The (110) face of tetragonal Ba₄GeSb₂P₆ [I-42d, #122] was studied in ML-r2SCAN, where its ionization potential (IP) equals 3.6 eV.
Within ML-r2SCAN+rVV10 with HSE06 band edges, Fm-3m LiF(100) on P21/m ZrSe3(001) is found to have a VBO (LiF − ZrSe₃) of -3.6 eV.
The (101) surface of Sc2InCu [P4/mmm] was studied in ML-r2SCAN, where its work function φ equals 3.5 eV.
amorphous Co40B36Si24 oxide was studied in ML-r2SCAN with HSE06's shift (remark: a learned potential made the glass; this method failed a lab check), where its predicted band gap energy by the Tauc method equals 4.4 eV.
monoclinic W₂SeO₃ [Pm, #6] was studied in ML-r2SCAN and r2SCAN+rVV10, where its static ε_r equals 13.
amorphous As48Al43Sc9 oxide was studied in an ML model of a learned potential, where its ρ equals 3.4 g/cm³.
amorphous Bi61Mg26Sb13 oxide was studied in ML-r2SCAN+rVV10 (remark: a learned potential made the glass), where its ρ equals 7.3 g/cm³.
Within ML-r2SCAN, a-Ti₀.₅₁Ta₀.₃Pb₀.₁₄La₀.₀₅O₁.₉₈ (remark: a learned potential made the glass) is found to have a total dielectric constant (electronic + ionic) of 26.
The (010) face of orthorhombic NaP [P2₁2₁2₁, #19] (from the bulk band edges) was studied in ML-r2SCAN+rVV10, where its ionization potential (IP) equals 2.8 eV.
The (10-11) face of trigonal KLaMo₂O₈ [P-3m1, #164] was studied in ML-r2SCAN, where its surface energy per unit area equals 0.3 J m-2.
orthorhombic Y₃RhPt₂In₂Ge [Amm2, #38] was studied in ML-r2SCAN, where its compression modulus equals 115 GPa.
Within ML-r2SCAN with HSE06 band edges, lead on the bismuth site (Pb_Bi) in monoclinic Bi₂PdHfO₆ [C2, #5] (under the most favorable growth conditions for the defect) (remark: further charges may be stable) is found to have an E_form (E_F at midgap) of -0.1 eV.